## Ta2O5–SiO2–La2O3–BaO glass (68.4 mol% Ta2O5, 14 mol% SiO2, 7 mol% La2O3, 10.5 mol% BaO)
ML-r2SCAN+rVV10 results
remark: a learned potential made the glass
energy of formation: -3.12 eV atom⁻¹

## Hf2Zr3AlSi2Ir (Amm2)
ML-r2SCAN results
bulk resistivity at room temperature: 56 uOhm cm

## Mg3WP4 (P-3)
ML-HSE06 results
estimated VBM–CBM gap: 0.27 eV

## In(101) on CaTiO3(100) (orthorhombic perovskite structure)
ML-r2SCAN+rVV10 with HSE06 band edges results
electron injection barrier: 0.11 eV

## hexagonal WC(11-20)/cubic MgSc2S4(110) interface
ML-r2SCAN+rVV10 results
remark: this method failed a lab check
work per unit area to separate the interface into two free surfaces: 1.61 J/m^2

## Ba5Se4S (Immm)
ML-r2SCAN+rVV10 results
estimated VBM–CBM gap: 2.35 eV

## Ni3Te3C4S2 (I4/mmm)
ML-r2SCAN results
bulk resistivity at room temperature: 35.5 uOhm cm

## DyAlTe (P-3m1)
ML-r2SCAN results
bulk resistivity at room temperature: 82 uOhm cm

## β-Al0.5In0.25Ga1.25O3/β-Al1.5Ga0.5O3 heterostructure grown on β-Ga2O3(010)
an ML model of a dielectric-dependent hybrid + SOC results
remark: this method failed a lab check
barrier height for electrons going from β-Al0.5In0.25Ga1.25O3 to β-Al1.5Ga0.5O3: 1.24 eV

## cubic SrHg(110)/tetragonal ZnP2(001) interface
ML-r2SCAN+rVV10 results
remark: this method failed a lab check
work per unit area to separate the interface into two free surfaces: 1.12 J/m^2

## Ge0.9375Sn0.0625/Si0.875Ge0.125 heterostructure grown on Si0.25Ge0.75(001)
ML-HSE06 + SOC results
remark: this method failed a lab check
barrier height for holes going from Ge0.9375Sn0.0625 to Si0.875Ge0.125: 0.74 eV

## CaTiTeO6 (P312), Ti-site vanadium, defect formation energy minimized over growth conditions
ML-r2SCAN with HSE06 band edges results
remark: further charges may be stable
formation energy ΔEf with the Fermi level at the center of the bandgap: -0.03 eV